Rough figures, taken from calculations and perturbed at random.

For the impurity segregation energy (interface minus bulk In₀.₅Ga₀.₅P) of O_As or O_P at the In₀.₅Ga₀.₅P/GaAs(001) interface (1.56·10¹⁴ at./cm²), approximate DFT (r2SCAN) yields 0.14 eV.
Entry for Zn in place of Al, Ga or In at the interface of In0.5Al0.5As on In0.5Ga0.5As(001) (1.44×10¹⁴ per cm²): approximate DFT (r2SCAN) impurity segregation energy (interface minus bulk In₀.₅Al₀.₅As) = -0.1 eV.
Method: approximate DFT (r2SCAN); property: segregation energy relative to bulk germanium; structure: substitutional Tl on Ge or Si sites at the Ge/Si₀.₂₅Ge₀.₇₅(001) interface (1.59·10¹⁴ at./cm²) (remark: the alloy is an ordered stand-in); value: about -0.01 eV.
With exchange and correlation described by approximate DFT (r2SCAN), the segregation energy relative to bulk germanium for B_Ge or B_Si at the Ge/Si(111) interface (1.95·10¹⁴ at./cm²) is about 0.14 eV.
Checked the approximate hybrid DFT (HSE06) impurity segregation energy (interface minus bulk In₀.₅Ga₀.₅As) for Cu as an interstitial at the interface of In0.5Ga0.5As on InP(001) (1.43×10¹⁴ per cm²) and got about 0.0 eV.
Approximate hybrid DFT (HSE06) puts the impurity segregation energy (interface minus bulk Si₀.₅Ge₀.₅) for an interfacial Zn_Ge or Zn_Si defect in the Si₀.₅Ge₀.₅/Si(111) heterostructure (1.95·10¹⁴ at./cm²) (remark: the alloy is an ordered stand-in) at 0.04 eV.
The entry for Zn in place of Ga or In at the interface of In0.5Ga0.5As on InP(001) (1.43×10¹⁴ per cm²) records the approximate hybrid DFT (HSE06) impurity segregation energy (interface minus bulk InP) as -0.26 eV.
The impurity segregation energy (interface minus bulk Si₀.₇₅Ge₀.₂₅) for Te in place of Ge or Si at the interface of Si0.75Ge0.25 on Si(110) (1.19×10¹⁴ per cm²) (remark: the alloy is an ordered stand-in), according to approximate hybrid DFT (HSE06), is 0.0 eV.
Our approximate DFT (r2SCAN) estimate of the impurity segregation energy (interface minus bulk Si₀.₅Ge₀.₅) for an interfacial B_Ge or B_Si defect in the Si₀.₅Ge₀.₅/Si(110) heterostructure (1.19·10¹⁴ at./cm²) (remark: the alloy is an ordered stand-in) is 0.13 eV.
The segregation energy relative to bulk germanium obtained with approximate DFT (r2SCAN) for Be_Ge or Be_Si at the Ge/Si(111) interface (1.95·10¹⁴ at./cm²) is 0.23 eV.
For substitutional Sc on the Al, Ga or In site at the In₀.₅Al₀.₅As/In₀.₅Ga₀.₅As(001) heterointerface (0.72·10¹⁴ at./cm²), the approximate DFT (r2SCAN) impurity segregation energy (interface minus bulk In₀.₅Al₀.₅As) is about 0.0 eV.
Approximate DFT (r2SCAN) predicts the impurity segregation energy (interface minus bulk In₀.₅Al₀.₅P) for substitutional Si on the Al, Ga or In site at the In₀.₅Al₀.₅P/In₀.₅Ga₀.₅P(001) heterointerface (0.78·10¹⁴ at./cm²) to be about -0.2 eV.
Note that the approximate hybrid DFT (HSE06) impurity segregation energy (interface minus bulk GaAs) for Sc_Al or Sc_Ga at the AlAs/GaAs(001) interface (1.56·10¹⁴ at./cm²) is about -0.08 eV.
Going by approximate hybrid DFT (HSE06), the impurity segregation energy (interface minus bulk In₀.₂₅Ga₀.₇₅N) for sulfur occupying the nitrogen site at the boundary between the In₀.₂₅Ga₀.₇₅N layer and the underlying GaN(0001) (2.85·10¹⁴ at./cm²) should be about -0.2 eV.
